# Predictions of a model fitted to DFT for materials that may not exist

rhombohedral Co$_4$TiO$_8$ (space group R-3m, no. 166); ML-HSE06 hybrid DFT; estimated band gap: 2.75 eV
monoclinic MnAlF$_5$ (space group C2/c, no. 15); ML-r2SCAN+U; estimated band gap: 4.88 eV